Compound & Space group & Functional & Remark & Result \\
\hline
Si0.4375Ge0.5Sn0.0625/Si0.71875Ge0.15625Sn0.125 on GaAs(110) & - & ML-HSE06 + SOC & this method failed a lab check & conduction band offset ΔEc (positive if lower in Si0.4375Ge0.5Sn0.0625) -0.14 eV \\
La2NiPt2 & Immm & ML-PBEsol + SOC & - & electrical resistivity at 300 K 48 μΩ-cm \\